Estimates from a network trained on simulations for real and hypothetical materials.

monolayer GaTe in contact with Ni(100) by ML-r2SCAN+rVV10 with HSE06 band edges (remark: this method failed a lab check) => n-type SBH 0.76 eV
hexagonal ZrCoIn(11-21) slab (P-62m, No. 189) by ML-RPBE => RPBE adsorption energy of NH -0.83 eV